- amorphous Al67Sb23Sr10 oxide: ML-DFT-r2SCAN (remark: a learned potential made the glass) formation energy -2.80 eV per atom
- amorphous La50Si41Al9 oxynitride with 37% N: ML-DFT-r2SCAN (remark: a learned potential made the glass) formation energy -2.62 eV per atom